Machine-learning estimates, not calculations

compound  theory  remark  result
PaIr3(100) on YGe(001)  ML-predicted r2SCAN+rVV10  -  work of separation per unit area 3.92 J/m²
Pm-3m BaZrO3(100) on Fd-3m Si(110)  ML-predicted r2SCAN+rVV10  -  work of separation per unit area 1.14 J/m²
ScPdSb(100) on LiF(100)  ML-predicted r2SCAN+rVV10  -  work of separation per unit area 0.4 J/m²
FeSn(10-10) on Pd2B(010)  ML-predicted r2SCAN+rVV10  -  work of separation per unit area 2.65 J/m²
CrB(010) on tetragonal BaTiO3(110)  ML-predicted r2SCAN+rVV10  this method failed a lab check: work of separation  work of separation per unit area 1.74 J/m²
ZrIr3(100) on trigonal La2O3(0001)  ML-predicted r2SCAN+rVV10  this method failed a lab check: work of separation  work of separation per unit area 1.69 J/m²
LaOCl(001) on Te(10-10)  ML-predicted r2SCAN+rVV10  -  work of separation per unit area 0.21 J/m²
Ni3Sn4(001) on Cu3TaTe4(100)  ML-predicted r2SCAN+rVV10  this method failed a lab check: work of separation  work of separation per unit area 0.93 J/m²
Pnma PbBr2(001) on Pn-3m SiC2N4(111)  ML-predicted r2SCAN+rVV10  -  work of separation per unit area 0.69 J/m²
Pm-3m NiAl(110) on Fm-3m Co2FeGa(100)  ML-predicted r2SCAN+rVV10  -  work of separation per unit area 3.55 J/m²
Pb(110) on LaBO3(101)  ML-predicted r2SCAN+rVV10  this method failed a lab check: work of separation  work of separation per unit area 0.47 J/m²
KCl(110) on CdTe(110)  ML-predicted r2SCAN+rVV10  -  work of separation per unit area 0.49 J/m²
Mo3Ga(100) on LiB3O5(100)  ML-predicted r2SCAN+rVV10  this method failed a lab check: work of separation  work of separation per unit area 1.18 J/m²
TiB2(10-12) on monoclinic HfO2(11-1)  ML-predicted r2SCAN+rVV10  this method failed a lab check: work of separation  work of separation per unit area 1.89 J/m²
MoP(10-10) on BaAg2(011)  ML-predicted r2SCAN+rVV10  -  work of separation per unit area 1.76 J/m²
CoSi2(111) on Sm2O2S(0001)  ML-predicted r2SCAN+rVV10  this method failed a lab check: work of separation  work of separation per unit area 2.06 J/m²
YMg(100) on Cu2ZnSnS4(100)  ML-predicted r2SCAN+rVV10  this method failed a lab check: work of separation  work of separation per unit area 3.82 J/m²
ZrB2(10-11) on Sr3SnO(110)  ML-predicted r2SCAN+rVV10  -  work of separation per unit area 1.1 J/m²
Ti(0001) on Sr2Ru3O10(100)  ML-predicted r2SCAN+rVV10  -  work of separation per unit area 5.49 J/m²
Pm-3m CuAu3(110) on I4/mmm In(101)  ML-predicted r2SCAN+rVV10  -  work of separation per unit area 2.18 J/m²
C2/m Ni3Sn4(100) on Fm-3m Rh(100)  ML-predicted r2SCAN+rVV10  -  work of separation per unit area 3.56 J/m²
HfGe2(010) on TaMoN(001)  ML-predicted r2SCAN+rVV10  -  work of separation per unit area 1.93 J/m²
Rb2Te(111) on Rb2PtCl6(111)  ML-predicted r2SCAN+rVV10  -  work of separation per unit area 0.25 J/m²
Cmcm VB(010) on C2/c MgGeO3(110)  ML-predicted r2SCAN+rVV10  this method failed a lab check: work of separation  work of separation per unit area 1.99 J/m²
PtTe2(0001) on RuAl(111)  ML-predicted r2SCAN+rVV10  -  work of separation per unit area 3.08 J/m²
TiGa3(101) on MgF2(100)  ML-predicted r2SCAN+rVV10  this method failed a lab check: work of separation  work of separation per unit area 0.62 J/m²
ZnTe(100) on AlP(100)  ML-predicted r2SCAN+rVV10  -  work of separation per unit area 1.05 J/m²
Ta2B(101) on ZrRh3(100)  ML-predicted r2SCAN+rVV10  -  work of separation per unit area 5.39 J/m²
ZrC(100) on Cs2PbCl6(100)  ML-predicted r2SCAN+rVV10  this method failed a lab check: work of separation  work of separation per unit area 0.31 J/m²
interface between CuZn(110) and spinel-type MgAl2O4(001)  ML-predicted r2SCAN+rVV10  this method failed a lab check: a work of adhesion's change between two substrates  interface separation energy 0.59 J/m²
P4/nmm BaZrN2(001) on P3121 Se(10-10)  ML-predicted r2SCAN+rVV10  -  work of separation per unit area 0.72 J/m²
interface between Ce(111) and scheelite-type PbWO4(001)  ML-predicted r2SCAN+rVV10  this method failed a lab check: a work of adhesion's change between two substrates  interface separation energy 1.43 J/m²